{"formula": "SrCaN", "sg": "P2₁/m", "case": "(10-1) facet", "xc": "ML-RPBE", "H adsorption energy (RPBE) [eV]": -0.8}
{"formula": "Pd₃Sb₂Se₂", "sg": "C2/m", "case": "(001) facet", "xc": "an ML model of the study of adsorption in HSE06+D4 (starting from r2SCAN's structures)", "energy change on nitrogen adsorption using the HSE06 hybrid functional with Grimme's D4 dispersion [eV]": 1.9}
{"formula": "Y₂Rh₅Au₁₂", "sg": "R-3m", "case": "(10-11) facet", "xc": "an ML model of the study of adsorption in HSE06+D4 (starting from r2SCAN's structures)", "energy change on sulfur adsorption using the HSE06 hybrid functional with Grimme's D4 dispersion [eV]": -1.9}
{"formula": "YAlGeO₅", "sg": "C2/c", "case": "(11-2) facet", "xc": "an ML model of the study of adsorption in HSE06+D4 (starting from r2SCAN+rVV10's structures)", "energy change on oxygen adsorption using the HSE06 hybrid functional with Grimme's D4 dispersion [eV]": 2.5}
{"formula": "CoNi₉Ge₂", "sg": "P4/mmm", "case": "(111) facet", "xc": "ML-RPBE", "H adsorption energy (RPBE) [eV]": -0.6}
{"formula": "SiAu3CN3", "sg": "Pmn21", "case": "(120) surface", "xc": "ML-RPBE", "H adsorption energy (RPBE) [eV]": -0.5}
{"formula": "Mg₂SeS", "sg": "P-6m2", "case": "(0001) facet", "xc": "an ML model of the study of adsorption in HSE06+D4 (starting from r2SCAN+rVV10's structures)", "CO adsorption energy (HSE06+D4) [eV]": -0.5}
{"formula": "Cu₂NiTe₂", "sg": "P2₁/m", "case": "(100) facet", "xc": "an ML model of the study of adsorption in HSE06+D4 (starting from r2SCAN's structures)", "energy change on hydrogen adsorption using the HSE06 hybrid functional with Grimme's D4 dispersion [eV]": 0.3}
{"formula": "ScCo₂Ni", "sg": "Pmmn", "case": "(001) facet", "xc": "an ML model of the study of adsorption in HSE06+D4 (starting from r2SCAN's structures)", "CO adsorption energy (HSE06+D4) [eV]": -2.3}
{"formula": "Sc5Mn5Sn2Te5Se5", "sg": "P4mm", "case": "(110) surface", "xc": "ML-RPBE", "N adsorption energy (RPBE) [eV]": 0.2}
{"formula": "bcc columbium", "case": "(110) facet", "xc": "ML-BEEF-vdW, on RPBE's structures", "ΔE_ads of H* (DFT, BEEF-vdW) [eV]": -0.8}
{"formula": "CuGeO₃ (copper metagermanate)", "sg": "Pnma", "case": "(001) facet", "xc": "ML-RPBE", "N adsorption energy (RPBE) [eV]": 3.2}
{"formula": "Ta4NbC5", "sg": "R-3m", "case": "(11-20) surface", "xc": "an ML model of the study of adsorption in HSE06+D4 (starting from r2SCAN's structures)", "energy change on hydrogen adsorption using the HSE06 hybrid functional with Grimme's D4 dispersion [eV]": -0.8}
{"formula": "MoCrNi₆", "sg": "Fmmm", "case": "(311) facet", "xc": "ML-RPBE", "O adsorption energy (RPBE) [eV]": -0.8}
{"formula": "ScNi₃Al₉", "sg": "R32", "case": "(10-17) facet", "xc": "ML-RPBE", "H adsorption energy (RPBE) [eV]": -0.4}
{"formula": "La4Se2O", "sg": "I4/mmm", "case": "(001) surface", "xc": "ML-RPBE", "H adsorption energy (RPBE) [eV]": -0.4}